* elemental bismuth (Bi) (space group R-3m), isolated Se solute atom: ML-r²SCAN+rVV10 heat of solution from its element -0.08 eV
* AuY2 (space group I4/mmm), (110) surface: ML-r2SCAN surface energy 1.03 J/m2
* Ce7Li15RaN15 (space group I4/mmm), at 300 K: ML-r2SCAN isotopically pure lattice thermal conductivity 3.6 W/(m K)
* amorphous SiO2/HfO2 with an oxide layer of 50% Ag and 50% Nb: ML-r2SCAN (remark: a learned potential made the glass; this method failed a lab check; the HfO2 is largely crystalline) threshold shift -0.636 V
* NiSi2(111)/ML SnO contact: ML-r²SCAN+rVV10 with HSE06 band edges (remark: this method failed a lab check) electron barrier 1.65 eV
* In0.9375Al0.0625As/AlSb on GaAs0.0625Sb0.9375(001): ML-HSE06 + spin-orbit coupling (remark: this method failed a lab check) hole barrier from the first layer into the second -0.27 eV
* face-centered cubic elemental rhodium, isolated Au solute atom: ML-r2SCAN heat of solution from its element 0.79 eV
* As2Se3 (space group C2/m), Sn on As's site, in the growth that favours it most: ML-r²SCAN+rVV10 with HSE06 band edges (remark: further charges may be stable) formation energy with Fermi level in mid gap 0.41 eV
* C16H12FeN8 (space group C2/c), Fe vacancy: ML-r²SCAN+rVV10 with HSE06 band edges (remark: further charges may be stable) transition level above valence band (+1/0) 0.45 eV
* Si0.65Mg0.35O1.33N0.22 glass: ML-r²SCAN with HSE06's shift (remark: a learned potential made the glass; this method failed a lab check) predicted Tauc gap 5.72 eV
* calcium titanium trioxide (CaTiO3) (space group R-3): ML-PBE0 formation energy -3.29 eV/atom
* RhTe2/ML PtSe2 contact: ML-r²SCAN+rVV10 unrelaxed work of separation 0.38 J/m²